| Compound | Symmetry | Theory | Integrated IR intensity (strongest peak) [km/mol] |
|---|---|---|---|
| orthorhombic indium rhodium oxide InRhO3 | Pnma, orthorhombic | ML-r2SCAN | 531 |